orthorhombic YBO$_{2}$Se (space group Cmc2$_{1}$), substitutional calcium on the yttrium site | ML-r2SCAN with HSE06 band edges (remark: further charges may be stable) | (+/0) charge transition level above the VBM 0.3 eV
Ga3YO (space group Pm-3m), (100) surface | ML-r2SCAN meta-GGA | surface energy 0.6 J m⁻²